Machine-learning estimates, not calculations

crystal & symmetry & system & theory & result \\
\hline
monoclinic HfO2 & P21/c & Sc on Hf's site next to Te on O's site & estimated DFT-HSE06 & Eb (energy cost of separating the pair) for neutral defects 2.12 eV \\
3C-SiC & F-43m & Ge on Si's site next to interstitial H & surrogate DFT-HSE06 & Eb (energy cost of separating the pair) for p-type limit, EF = Ev 0.13 eV \\
alpha-quartz SiO2 & P3221 & Sn-on-Si substitution paired with a Li-on-Si substitution & ML-estimated DFT-HSE06 & Eb (energy cost of separating the pair) for neutral defects 1.13 eV \\